| formula | space group | functional | remark | result |
|---|---|---|---|---|
| OsLi4H6 | C2/c | ML-r2SCAN shifted to the HSE06 gap | - | estimated blueshift of the absorption onset from the bandgap 0.31 eV |
| a-W65Ta23Si12 | - | ML-r2SCAN | a learned potential made the glass | average atomic coordination 13 |